{"formula": "strontium plutonium hafnium oxide (Sr24PuHf5O36)", "sg": "#147", "case": "(01-11) surface", "xc": "ML-r2SCAN", "γ_surf [J/m^2]": 0.91}
{"formula": "CaAl2Si6O16", "sg": "#1", "case": "(110) surface", "xc": "ML-r2SCAN", "γ_surf [J/m^2]": 1.26}
{"formula": "La-Mg-Ga compound La2MgGa8", "sg": "#123", "case": "(001) surface", "xc": "ML-r2SCAN", "γ_surf [J/m^2]": 0.74}
{"formula": "Ba3N2", "sg": "C2/m", "case": "(100) surface", "xc": "ML-r2SCAN", "γ_surf [J/m^2]": 0.26}